Estimated by a model fitted to DFT

MgPd(100) on BiOF(001) by ML-estimated r2SCAN+rVV10 (remark: this method failed a lab check: work of separation) → work of interfacial separation 0.99 J m⁻²
NbRh3(100) on AlSb(100) by ML-estimated r2SCAN+rVV10 (remark: this method failed a lab check: work of separation) → work of interfacial separation 3.44 J m⁻²